Surrogate-model predictions

Task: estimate the ML-predicted r²SCAN+rVV10 result for Fe₃C (010) deposited on NbGa₃ (101).
Answer: ideal work of separation (W_sep) 4 J/m²

Task: estimate the ML-predicted r²SCAN+rVV10 result for an Al₃Sc (111) coating on Li₂SiO₃ (100) (remark: this method failed a lab check: a work of adhesion's change between two substrates).
Answer: separation work 0.7 J/m²

Q: What does ML-predicted r²SCAN+rVV10 give for Nd₂O₂S (0001) deposited on CaS (100)?
A: The ideal work of separation (W_sep) is 0.6 J/m².

Q: What does ML-predicted r²SCAN+rVV10 give for P63/mmc Ti2GaN(0001) on Pnma CaSnO3(100) (remark: this method failed a lab check: work of separation)?
A: The ideal work of separation (W_sep) is 4.5 J/m².

Q: What does ML-predicted r²SCAN+rVV10 give for TiRu (100) deposited on SnTe (100) (remark: this method failed a lab check: work of separation)?
A: The ideal work of separation (W_sep) is 3 J/m².

Task: estimate the ML-predicted r²SCAN+rVV10 result for NbSe₂ (0001) deposited on Ir (110).
Answer: ideal work of separation (W_sep) 2.1 J/m²

Task: estimate the ML-predicted r²SCAN+rVV10 result for Pm-3m Cu3Au(110) on Immm Sr2PdO3(101) (remark: this method failed a lab check: work of separation).
Answer: ideal work of separation (W_sep) 1.6 J/m²

Task: estimate the ML-predicted r²SCAN+rVV10 result for Ce(111) on Si-ended V3Si(111) (A15 structure) (remark: this method has passed no lab check, and failed one on pairs that react).
Answer: separation work 3.2 J/m²

Q: What does ML-predicted r²SCAN+rVV10 give for ZrSi₂ (021) deposited on ScSi (010)?
A: The ideal work of separation (W_sep) is 2.3 J/m².

Task: estimate the ML-predicted r²SCAN+rVV10 result for FePt (001) deposited on LiZn (111).
Answer: ideal work of separation (W_sep) 3 J/m²

Task: estimate the ML-predicted r²SCAN+rVV10 result for ZnGa₂O₄ (100) deposited on AgAlO₂ (10-10).
Answer: ideal work of separation (W_sep) 1 J/m²

Task: estimate the ML-predicted r²SCAN+rVV10 result for HoTl (100) deposited on NdCd (110).
Answer: ideal work of separation (W_sep) 2.2 J/m²